Estimated by a model fitted to DFT

{"formula": "β-Si3N4", "case": "C on Si's site next to Lu on Si's site", "xc": "ML-HSE06", "binding energy for all-neutral constituents [eV]": 1.51}
{"formula": "Cu2O", "sg": "Pn-3m", "case": "extra H atom between lattice sites as a nearest neighbour of the Mo-on-Cu substitution", "xc": "ML-HSE06", "stabilization energy of the pair in Mo_Cu(+1) + H_i(0) → Mo_Cu–H_i(+1) [eV]": 0.2}
{"formula": "wurtzite ZnO", "case": "Co atom at an interstitial site [+1]", "xc": "ML-estimated HSE06", "energy barrier for diffusion (excluding formation) [eV]": 0.81}
{"formula": "sapphire (Al2O3)", "case": "nearest-neighbor pair of S at an O site and Hf in place of one Al atom", "xc": "ML-estimated HSE06", "pair binding energy (Hf_Al(+1) + S_O(+2) → Hf_Al–S_O(+3)) [eV]": -0.54}